Q: What does ML-r²SCAN give for the (010) surface of Sr3Al2O6 (C2/c)?
A: The ionization potential is 3.81 eV.

Q: What does ML-r²SCAN+rVV10 give for a (011)-oriented surface of RbNa<sub>2</sub>As (rubidium sodium arsenide) (Pmmn, #59)?
A: The ionization potential is 2.26 eV.

Q: What does ML-r²SCAN give for SnTeO<sub>3</sub>(210) surface (Pm-3m, #221)?
A: The ionization potential is 5.12 eV.

Q: What does ML-r²SCAN+rVV10 give for TlNbB<sub>2</sub>O<sub>6</sub>(110) surface (Pna2<sub>1</sub>, #33)?
A: The ionization potential is 6.61 eV.

Task: estimate the ML-r²SCAN+rVV10 result for a (100)-oriented surface of MgZn<sub>4</sub>O<sub>5</sub> (magnesium zinc oxide) (I-4, #82).
Answer: ionization potential 6.02 eV

Q: What does ML-r²SCAN give for a (010)-oriented surface of LiAlHfO<sub>4</sub> (lithium aluminum hafnium oxide) (Pnma, #62)?
A: The ionization potential is 6.32 eV.

Task: estimate the ML-r²SCAN result for the (101) surface of RbGdHfO4 (P-421m).
Answer: ionization potential 4.56 eV

Q: What does ML-r²SCAN+rVV10 give for a (011)-oriented surface of Ta<sub>2</sub>O<sub>5</sub> (tantala) (C222<sub>1</sub>, #20)?
A: The ionization potential is 7.62 eV.

Task: estimate the ML-r²SCAN result for Na<sub>2</sub>Tl<sub>5</sub>Sb<sub>3</sub>Mg<sub>2</sub>Hg<sub>2</sub>S<sub>14</sub>(10-2) surface (P2<sub>1</sub>, #4).
Answer: ionization potential 5.33 eV

Task: estimate the ML-r²SCAN result for a (001)-oriented surface of SrCa<sub>4</sub>P<sub>8</sub> (strontium calcium phosphide) (C2/m, #12).
Answer: ionization potential 3.25 eV

Task: estimate the ML-r²SCAN result for Rb<sub>2</sub>ScAlTe<sub>2</sub>Se<sub>8</sub>(001) surface (P222<sub>1</sub>, #17).
Answer: ionization potential 4.75 eV

Q: What does ML-r²SCAN give for Nd<sub>2</sub>Ta<sub>2</sub>O<sub>7</sub>Cl<sub>2</sub>(001) surface (C2/m, #12) (remark: 4f levels left out)?
A: The ionization potential is 7.65 eV.

Task: estimate the ML-r²SCAN result for the (010) surface of Fe4B6O12S (Cm).
Answer: ionization potential 4.65 eV

Task: estimate the ML-r²SCAN result for a (111)-oriented surface of Be<sub>3</sub>N<sub>2</sub> (beryllium nitride) (Ia-3, #206).
Answer: ionization potential 4.66 eV

Q: What does ML-r²SCAN give for a (001)-oriented surface of CaTm<sub>2</sub>Te<sub>4</sub> (calcium thulium telluride) (P2/m, #10) (remark: 4f levels left out)?
A: The ionization potential is 3.66 eV.

Task: estimate the ML-r²SCAN+rVV10 result for the (100) surface of Sr2BeWO6 (I4/m).
Answer: ionization potential 6.15 eV

Q: What does ML-r²SCAN give for a (010)-oriented surface of CaNi<sub>3</sub>O<sub>4</sub> (calcium nickel oxide) (Pmn2<sub>1</sub>, #31)?
A: The ionization potential is 3.80 eV.

Q: What does ML-r²SCAN give for a (102)-oriented surface of CsTaO<sub>3</sub> (cesium tantalate) (P4/mbm, #127)?
A: The ionization potential is 5.22 eV.

Task: estimate the ML-r²SCAN+rVV10 result for Na<sub>2</sub>PrAsS<sub>4</sub>(101) surface (P2<sub>1</sub>, #4) (remark: 4f levels left out).
Answer: ionization potential 4.84 eV

Task: estimate the ML-r²SCAN result for a (0001)-oriented surface of Na<sub>4</sub>Y<sub>3</sub>BiS<sub>8</sub> (sodium yttrium bismuth sulfide) (R-3m, #166).
Answer: ionization potential 3.57 eV

Q: What does ML-r²SCAN give for a (010)-oriented surface of PbSn<sub>2</sub>O<sub>5</sub> (lead tin oxide) (Pbam, #55)?
A: The ionization potential is 5.92 eV.

Q: What does ML-r²SCAN give for K<sub>2</sub>AsC<sub>2</sub>(10-10) surface (P-3m1, #164)?
A: The ionization potential is 2.10 eV.

Task: estimate the ML-r²SCAN result for Tl<sub>3</sub>HCl<sub>4</sub>(010) surface (Pmn2<sub>1</sub>, #31).
Answer: ionization potential 6.17 eV

Task: estimate the ML-r²SCAN result for TiAlP<sub>3</sub>N<sub>4</sub>O<sub>13</sub>(101) surface (Pm, #6).
Answer: ionization potential 7.68 eV